Estimates for ideal, clean interfaces

Compound & Functional & Remark & Interface separation energy [J/m²] \\
\hline
antiperovskite Ti3InN(100) grown on tetragonal V8N(110) & ML-r2SCAN+rVV10 & - & 4.64 \\
marcasite-type NiSb2(010) grown on hexagonal Co(0001) & ML-r2SCAN+rVV10 & - & 2.01 \\
Pnnm Pd2B(010) on R-3m Bi(01-15) & ML-r2SCAN+rVV10 & - & 1.4 \\
Pu2C3-type Y2C3(110) grown on bcc Nb(100) & ML-r2SCAN+rVV10 & - & 3.66 \\
cubic NbRuSb(110) grown on chalcopyrite CuAlTe2(110) & ML-r2SCAN+rVV10 & - & 1.87 \\
Fm-3m TiN(100) on P-6m2 InSe(0001) & ML-r2SCAN+rVV10 & this method failed a lab check: work of separation & 0.5 \\
rock-salt GdSb(100) grown on cubic KCl(100) & ML-r2SCAN+rVV10 & this method failed a lab check: work of separation & 0.71 \\
trigonal Ta2C(10-10) grown on hexagonal NiSb(0001) & ML-r2SCAN+rVV10 & - & 4.67 \\
Pm-3m TbHg(110) on Pnma BaCO3(001) & ML-r2SCAN+rVV10 & this method failed a lab check: work of separation & 1.03 \\
perovskite LaRhO3(100) grown on ilmenite-type CaSnO3(10-14) & ML-r2SCAN+rVV10 & - & 2.23 \\
AlB2-type YSi2(11-20) grown on orthorhombic IrSi(010) & ML-r2SCAN+rVV10 & - & 2.61 \\
P4/mmm MnPd(110) on Fd-3m HfMo2(111) & ML-r2SCAN+rVV10 & - & 4 \\
cubic KMgF3(110) grown on perovskite CaSnO3(100) & ML-r2SCAN+rVV10 & - & 2.14 \\
Pm-3m PrHg(110) on Cmcm Pd3S(110) & ML-r2SCAN+rVV10 & - & 3.18 \\
cubic VH2(111) grown on fluorite-type NiSi2(111) & ML-r2SCAN+rVV10 & - & 1.69 \\
cubic Ba3SnO(100) grown on rock-salt InTe(111) & ML-r2SCAN+rVV10 & - & 1.61 \\